Estimates, from a fitted model

Columns: ML-estimated coefficient of thermal conductivity [W/mK]; ML-estimated melting point T_m [K]; ML-estimated volume per atom [Å³ per atom]; ML-estimated incompressibility [GPa]
MnCN2 | 8.7, 1354, 11.9, 90
CdSiH6 | 1.80, 392, 11.4, 18
AgBi₀.₉Sb₀.₁Se₂ | 0.483, 1001, 25, 56
SiRuPb₂O₆ | 1.98, 1335, 14.2, 74